All results below come from a machine-learned surrogate that estimates what the named method would give; none is a calculation or measurement. Some random noise has been added.

As for a complex of a substitutional niobium impurity at the silicon site and interstitial chromium in zinc-blende Si0.5Ge0.5 (chemically ordered alloy), the pair binding energy (neutral defects, isolated defects minus complex) with ML-HSE06 comes out at about 1.6 eV.
For the Ti_Ge–Ru_Ge pair in Ge, ML-HSE06 gives the Eb (positive means attraction) for neutral pair from neutral constituents as 1.5 eV.
The ML-r2SCAN+rVV10 result for the relaxed adhesion energy (work per area to split the interface, minimized over which surface keeps the impurity) of an interface holding an amount of F equivalent to 0.40 ML between Os(0001) and rutile-structured TiO₂(100) (remark: this method failed a lab check: a work of adhesion's change between two substrates) is 1.72 J m-2.
For the binding energy (positive if they attract) (between neutral defects) of Nb on Ge's site next to Te on Ge's site in diamond-cubic Ge (Fd-3m), ML-HSE06 yields 1.24 eV.
